Values estimated by a neural network for real and hypothetical materials (not calculations):

According to ML-r2SCAN with HSE06 band edges, W on N's site in Si2ON2 (Cmc21) (remark: further charges may be stable) has a (-1/0) charge transition level below the CBM of 1.87 eV.
According to ML-r2SCAN with HSE06 band edges, Ca-site Tb (TbCa) in cubic Ca6SnO8 (Fm-3m, No. 225) (remark: further charges may be stable; 4f levels left out) has a (-1/0) charge transition level below the CBM of 0.20 eV.
According to ML-r2SCAN+rVV10 with HSE06 band edges, S-site Cl (ClS) in orthorhombic GeAsS (Pnna, No. 52) (remark: further charges may be stable) has a (-1/0) charge transition level below the CBM of 0.85 eV.
According to ML-hybrid DFT (HSE06), Fe on Sb's site in Sb2S3 (Pnma) (remark: further charges may be stable) has a (-1/0) charge transition level below the CBM of 1.19 eV.
At the ML-r2SCAN with HSE06 band edges level, N on O's site in BeO (P63mc) (remark: further charges may be stable) shows a (-1/0) charge transition level below the CBM of 6.64 eV.
According to ML-hybrid DFT (HSE06), O-site N (NO) in monoclinic Bi2O2(SO4) (C2/c, No. 15) (remark: further charges may be stable) has a (-1/0) charge transition level below the CBM of 3.12 eV.
At the ML-r2SCAN with HSE06 band edges level, Na on Sr's site in SrSO4 (Pnma) (remark: further charges may be stable) shows a (-1/0) charge transition level below the CBM of 6.70 eV.
According to ML-DD-RSH-CAM, N on O's site in La2(SO3)3 (Pnma) (remark: further charges may be stable) has a (-1/0) charge transition level below the CBM of 4.28 eV.
According to ML-hybrid DFT (HSE06), O-site N (NO) in rhombohedral BiSc(BO3)2 (R-3, No. 148) (remark: further charges may be stable) has a (-1/0) charge transition level below the CBM of 3.58 eV.
According to ML-DD-RSH-CAM, K vacancy in KHg2AlTe4 (I-42m) (remark: further charges may be stable) has a (-1/0) charge transition level below the CBM of 1.12 eV.
According to ML-r2SCAN with HSE06 band edges, C on As's site in BeGeAs2 (I-42d) (remark: further charges may be stable) has a (-1/0) charge transition level below the CBM of 1.29 eV.
At the ML-hybrid DFT (HSE06) level, C on As's site in Cu6Zn3As4S12 (R3) (remark: further charges may be stable) shows a (-1/0) charge transition level below the CBM of 1.38 eV.